Surrogate-model predictions

A-type lanthana, Ga on the La site paired with Al on the La site by surrogate hybrid DFT (HSE06) (remark: shallow levels aren't counted) => (+/0) defect level above the top of the valence band 0.68 eV
β-silicon nitride (space group P63/m), P on the N site paired with Hf on the Si site by surrogate hybrid DFT (HSE06) (remark: shallow levels aren't counted) => (+/0) defect level above the top of the valence band 1.24 eV